Neural-network predictions for possibly hypothetical materials (not first-principles results)

According to ML-r2SCAN+rVV10, KAg2VO4 (I-42m) has an electron effective mass m* of 0.80 m0. According to ML-HSE06 + spin-orbit coupling, GaN/Cd0.0625Zn0.9375O on GaN(10−10) (remark: this method failed a lab check) has a VBO (GaN relative to Cd0.0625Zn0.9375O) of -0.11 eV. According to ML-DFT (r2SCAN), the (111) surface plane of GdAlNi9Ge2BOs2 (Cmm2) has a r²SCAN adsorption energy of H of -0.91 eV. At the ML-hybrid DFT (HSE06) level, Zr3PN6 (Cmc21) shows a predicted electronic band gap of 0.00 eV. According to ML-r2SCAN+rVV10, 1L-HfSe2 in contact with 1T-TaS2 has an unrelaxed W_sep of 0.27 J m-2. At the ML-r2SCAN+rVV10 level, Ga3MnS4 (P63/mmc) shows a G of 21.2 GPa. At the ML-r2SCAN+rVV10 with HSE06 band edges level, 1L-TiS3 in contact with platinum(100) (remark: this method failed a lab check) shows an n-SBH of 0.18 eV. According to ML-r2SCAN+rVV10, CrB-type tantalum monoboride (010) on top of trigonal silica(01-11), coincidence cell 2 (remark: this method failed a lab check) has a work of separation W_sep of 2.73 J m-2. According to ML-r2SCAN+rVV10, C8H4FNO2 (P21/c) has a hole effective mass of 6.6 m0. According to ML-hybrid DFT (HSE06), ordered In0.25Ga0.75N (Cm) has a heat of formation of -0.36 eV atom⁻¹. According to ML-r2SCAN+rVV10 with HSE06 band edges, tetragonal pentatungsten trisilicide (100) on a cubic beryllium sulfide (100) substrate, coincidence cell 2 (remark: this method failed a lab check) has an n-SBH of 1.81 eV. According to ML-DFT (r2SCAN), the amorphous SiO2/HfO2 interface modified by an oxide layer of 50 at.% B and 50 at.% P on a cation basis (remark: a learned potential made the glass; this method failed a lab check; the HfO2 is largely crystalline) has a V_t shift of -0.355 V. At the ML-r2SCAN+rVV10 with HSE06 band edges level, Ba on Rb's site in Rb6Na3Al13Bi2P14 (R-3) (in the growth that favours it most) (remark: further charges may be stable) shows a formation energy with the Fermi level at midgap of 0.29 eV. According to ML-r2SCAN+rVV10 with HSE06 band edges, zirconium(0001)/rutile-structured tin dioxide (101) has an n-SBH of -0.23 eV. At the ML-r2SCAN+rVV10 level, the (0001) surface plane of LiRb2P (P63/mmc) shows an IP of 1.58 eV. At the ML-hybrid DFT (HSE06) level, amorphous Ga0.06Si0.1S0.84 (remark: a learned potential made the glass) shows a predicted band gap (tail states excluded) of 2.94 eV.